# A fitted model's guesses for real and hypothetical materials

SrNiTiS3 (space group P-6m2, hexagonal) | ML-r2SCAN | estimated band gap: 0.00 eV
HfAsGe (space group I4/mmm) | ML-r2SCAN | estimated band gap: 0.00 eV
CuRuTe4 (space group P2/m, monoclinic) | ML-r2SCAN+rVV10 | estimated band gap: 0.00 eV
Ta2MnNiSi2 (space group Pmn21, orthorhombic) | ML-r2SCAN+rVV10 | estimated band gap: 0.00 eV
Sc4PdCaAl2 (space group R-3m, rhombohedral) | ML-r2SCAN | estimated band gap: 0.00 eV
Ge6In2O (space group C2/m, monoclinic) | ML-r2SCAN | estimated band gap: 0.00 eV
Zn2SnSiP4 (space group I-42m, tetragonal) | ML-r2SCAN+rVV10 | estimated band gap: 1.15 eV
Hg2MgSe2S (space group Cmc21, orthorhombic) | ML-r2SCAN+rVV10 | estimated band gap: 0.77 eV